Output of a DFT surrogate for possibly hypothetical materials (not first-principles results).

* TiAl2 on a ZnO(000-1) substrate: ML-r2SCAN with HSE06 band edges (remark: this method failed a lab check) p-type Schottky barrier height 2.55 eV
* Y5Si3 on a SiGe(001) substrate: ML-r2SCAN with HSE06 band edges (remark: this method failed a lab check) p-type Schottky barrier height 0.68 eV
* TaSn2 on a Ge(111) substrate: ML-r2SCAN with HSE06 band edges (remark: this method failed a lab check) p-type Schottky barrier height -0.04 eV
* AuAl2 on Ga2AsSb(001): ML-r2SCAN with HSE06 band edges (remark: this method failed a lab check) p-type Schottky barrier height 0.24 eV
* NbSi2 on a β-Ga2O3(100) substrate: ML-r2SCAN with HSE06 band edges (remark: this method failed a lab check) p-type Schottky barrier height 3.84 eV
* PtBi2 on a GaN(0001) substrate: ML-r2SCAN with HSE06 band edges (remark: this method failed a lab check) p-type Schottky barrier height 2.39 eV
* V2Ga5 on a BAs(001) substrate: ML-r2SCAN with HSE06 band edges (remark: this method failed a lab check) p-type Schottky barrier height 0.48 eV
* NbB2 on a CdSe(10-10) substrate: ML-r2SCAN with HSE06 band edges (remark: this method failed a lab check) p-type Schottky barrier height 1.54 eV
* ScIr on diamond(110): ML-r2SCAN with HSE06 band edges (remark: this method failed a lab check) p-type Schottky barrier height 1.07 eV
* TiGa3 on Si(111), with segregated Se: ML-r2SCAN with HSE06 band edges (remark: this method failed a lab check) p-type Schottky barrier height 0.78 eV
* LaSe on a BeTe(001) substrate: ML-r2SCAN with HSE06 band edges (remark: this method failed a lab check) p-type Schottky barrier height 0.69 eV
* TaNi2 on a GaN(000-1) substrate: ML-r2SCAN with HSE06 band edges (remark: this method failed a lab check) p-type Schottky barrier height 2.25 eV
* WC on a GaN(000-1) substrate: ML-r2SCAN with HSE06 band edges (remark: this method failed a lab check) p-type Schottky barrier height 2.58 eV
* Cr3Si on a SiGe(001) substrate: ML-r2SCAN with HSE06 band edges (remark: this method failed a lab check) p-type Schottky barrier height 0.35 eV
* TiN on a Ga2AsSb(001) substrate: ML-r2SCAN with HSE06 band edges (remark: this method failed a lab check) p-type Schottky barrier height 0.24 eV
* Sc2Pt on a 6H-SiC(000-1) substrate: ML-r2SCAN with HSE06 band edges (remark: this method failed a lab check) p-type Schottky barrier height 1.95 eV